ML-DFT (r2SCAN) predicts that TiGa₂MgO₆ [Fmm2] has a conduction-band effective mass of 1.72 mₑ.
ML-r2SCAN+U gives VAl₂BeO₆ [P2₁/c] a heat of formation of -3.02 eV atom⁻¹.